orthorhombic ThLiKSe$_{3}$ (Cmcm) by ML-r²SCAN+rVV10 -> electron effective mass 0.96 electron masses
triclinic SnNa$_{2}$Ba$_{2}$GeO$_{6}$ (P$\bar{1}$) by ML-DFT-r2SCAN -> electron effective mass 1.05 electron masses
orthorhombic HfAg$_{2}$Na$_{2}$Te$_{4}$ (C222) by ML-r²SCAN+rVV10 -> electron effective mass 0.75 electron masses
tetragonal Ba$_{2}$SCl$_{2}$ (I4/mmm) by ML-r²SCAN+rVV10 -> electron effective mass 0.62 electron masses
hexagonal GaInLa$_{2}$O$_{6}$ (P6$_{3}$/mmc) by ML-DFT-r2SCAN -> electron effective mass 0.42 electron masses
trigonal Mg$_{2}$RaTe$_{3}$ (P$\bar{3}$m1) by ML-r²SCAN+rVV10 -> electron effective mass 0.37 electron masses
monoclinic Sn$_{3}$Ca$_{2}$O$_{8}$ (C2/m) by ML-DFT-r2SCAN -> electron effective mass 0.37 electron masses
tetragonal Ca$_{9}$Ba$_{7}$Te$_{12}$Se$_{2}$S$_{2}$ (P4/mmm) by ML-HSE06 with spin-orbit coupling where it matters, over all directions -> electron effective mass 0.41 electron masses